Output of a DFT surrogate (not first-principles results)

At the ML-r2SCAN level, Zn₅Sn₂Sr (space group Immm) shows a ħω_p of 4.4 eV. At the ML-r2SCAN level, BaP₂PtGe (space group Imm2) shows a ħω_p of 3.4 eV. According to ML-r2SCAN, PtCo₂Hf₅ (space group I4/mcm) has a ħω_p of 2.2 eV. According to ML-r2SCAN, Rh₂Sm₃Ge₃ (space group Cmcm) has a ħω_p of 2.6 eV. According to ML-r2SCAN, Ag₄LaGa₂Sr (space group C222₁) has a ħω_p of 3.5 eV. According to ML-r2SCAN, Pt₂₅In₆Nb₃Ti₁₂ (space group P2₁) has a ħω_p of 1.9 eV. According to ML-r2SCAN, Cu₂Pd₆Cr (space group C2/m) has a ħω_p of 3.1 eV. According to ML-r2SCAN, La₅SrN₆ (space group C2/m) has a ħω_p of 2.2 eV. According to ML-r2SCAN, Ir₁₃V₃ (space group Amm2) has a ħω_p of 4.6 eV. According to ML-r2SCAN, TiMn2Co5 (space group I4/mmm) has a ħω_p of 3.2 eV. At the ML-r2SCAN level, Pt₅RuHf₂ (space group Pbam) shows a ħω_p of 3.8 eV. According to ML-r2SCAN, IrPt₂Sc₃ (space group P4/mmm) has a ħω_p of 6.1 eV. According to ML-r2SCAN, Sc4NiC2Ag (space group P-6m2) has a ħω_p of 2.7 eV. According to ML-r2SCAN, Au₆CuCr (space group P4/mmm) has a ħω_p of 5.7 eV. At the ML-r2SCAN level, Sn₄Pd₇ (space group P3₁21) shows a ħω_p of 3.4 eV. According to ML-r2SCAN, PtRu₂Sc₈Hf (space group P3̄m1) has a ħω_p of 2.1 eV. At the ML-r2SCAN level, Rh4Ru3Au (space group I4/mmm) shows a ħω_p of 5.5 eV. At the ML-r2SCAN level, AlPdTi₂ (space group P4/mmm) shows a ħω_p of 4.2 eV. At the ML-r2SCAN level, GaLiSrGe₂ (space group I4̄m2) shows a ħω_p of 2.9 eV. According to ML-r2SCAN, Mg₃SrSb₂ (space group C2/m) has a ħω_p of 1.8 eV. According to ML-r²SCAN+rVV10, LiLa3Te4 (space group Pbam) has a ħω_p of 2.6 eV. At the ML-r2SCAN level, Ag₁₂HfY₂Ca₄P₁₀ (space group Cmmm) shows a ħω_p of 1.3 eV. At the ML-r2SCAN level, HfZrAl₆Si₈Mo₆ (space group P3m1) shows a ħω_p of 2.3 eV. At the ML-r2SCAN level, ZnAuBaGe₂ (space group I4̄m2) shows a ħω_p of 4.6 eV. According to ML-r2SCAN, ScGaSiPt₂Rh₂ (space group I4̄) has a ħω_p of 3.2 eV. At the ML-r2SCAN level, Rh₃Zn₇Al₆Ca₂Ba₂ (space group P2₁/m) shows a ħω_p of 3.1 eV. At the ML-r2SCAN level, Cd₃Ag₅ (space group Cmmm) shows a ħω_p of 8.3 eV. At the ML-r2SCAN level, InNbTa₂ (space group P4/mmm) shows a ħω_p of 3.8 eV. At the ML-r2SCAN level, Pt₂Mg₁₃ (space group P1̄) shows a ħω_p of 5.0 eV. At the ML-r2SCAN level, GaCuSc₄ (space group Cm) shows a ħω_p of 1.9 eV. At the ML-r2SCAN level, ZnCu₄Mg (space group F4̄3m) shows a ħω_p of 7.4 eV. At the ML-r2SCAN level, MoLaB₃ (space group P2₁/m) shows a ħω_p of 3.2 eV.